Estimates for ideal, clean interfaces

cubic Ir(100)/tetragonal CoPt(101) junction; estimated r2SCAN+rVV10; work of separation 4.83 J/m²
B-terminated MgB2(10−14) (aluminium diboride structure)/Cd(0001) interface; estimated r2SCAN+rVV10 (remark: this method has passed no lab check, and failed one on pairs that react); work of separation 1.17 J/m²
Na(110) on VB(111) (CrB structure); estimated r2SCAN+rVV10 (remark: this method has passed no lab check, and failed one on pairs that react); work of separation 1.34 J/m²
P-3m1 ZrTe2(0001) on Pm-3m PrHg(110); estimated r2SCAN+rVV10; work of separation 1.16 J/m²
Sb2O3(100) (valentinite structure)/W(110) interface; estimated r2SCAN+rVV10 (remark: this method failed a lab check: a work of adhesion's change between two substrates); work of separation 0.88 J/m²
orthorhombic LaRh(111)/orthorhombic Y3Ge5(001) junction; estimated r2SCAN+rVV10; work of separation 2.19 J/m²
R-3m Th3N4(01-15) on R-3m NaErS2(0001); estimated r2SCAN+rVV10; work of separation 0.61 J/m²
trigonal IrGe4(10-11)/cubic Cr3Si(100) junction; estimated r2SCAN+rVV10; work of separation 3.44 J/m²
hexagonal Sm(0001)/orthorhombic V2C(111) junction; estimated r2SCAN+rVV10; work of separation 3.29 J/m²
Fd-3m YPt2(100) on Pnma CoB(210); estimated r2SCAN+rVV10; work of separation 3.25 J/m²
hexagonal Ti(0001)/cubic ZnGa2O4(111) junction; estimated r2SCAN+rVV10 (remark: this method failed a lab check: work of separation); work of separation 3.99 J/m²
hexagonal TaS2(0001)/cubic Ag2MoO4(111) junction; estimated r2SCAN+rVV10 (remark: this method failed a lab check: work of separation); work of separation 0.44 J/m²
cubic CuAu3(110)/rhombohedral BiFeO3(11-20) junction; estimated r2SCAN+rVV10 (remark: this method failed a lab check: work of separation); work of separation 1.51 J/m²
rhombohedral SrSn2As2(0001)/cubic InP(111)A junction; estimated r2SCAN+rVV10 (remark: this method failed a lab check: work of separation); work of separation 0.87 J/m²
orthorhombic CoGe2(110)/cubic PrCd(111) junction; estimated r2SCAN+rVV10; work of separation 2.88 J/m²
orthorhombic LaBO3(100)/rhombohedral AlF3(10-11) junction; estimated r2SCAN+rVV10; work of separation 1.8 J/m²